PdRbH (Cmmm, No. 65) by ML-DFT-r2SCAN -> r2SCAN gap without the coupling 1.12 eV
In₃VMo₁₂ (Pmmm, No. 47) by ML-DFT-r2SCAN -> colour CIELAB (L*) 81.8
MoBiCsO₅ (P1̄, No. 2) by ML-DFT-HSE06 -> predicted band gap with spin-orbit coupling 4.36 eV
C₁₆H₁₉PO₂ (P2₁, No. 4) by ML-r2SCAN+rVV10 shifted to the HSE06 gap -> Abbe number 26.1